{"compound": "SrYF5", "space_group": "C2/c", "system": "Mg on Y's site", "method": "ML-DD-RSH-CAM", "remark": "further charges may be stable", "(0/−1) defect level above the top of the valence band [eV]": 3.93}
{"compound": "Ba3 O7 Se7 Sn4 Sr3", "space_group": "I4/mmm", "system": "(001)-oriented surface", "method": "ML-r2SCAN", "E_vac − E_VBM [eV]": 5.77}
{"compound": "ordered Mg0.75Zn0.25O", "space_group": "P4/mmm", "system": "Li-on-Mg substitution, at the defect's most favorable μ limit", "method": "ML-r2SCAN with HSE06 band edges", "remark": "further charges may be stable", "E_form (EF at midgap) [eV]": -0.67}
{"compound": "tantalum vanadium oxide (Ta6V3O11)", "space_group": "P-3m1", "method": "ML-r2SCAN+U, with HSE06's ε∞", "low-frequency dielectric constant": 13.7}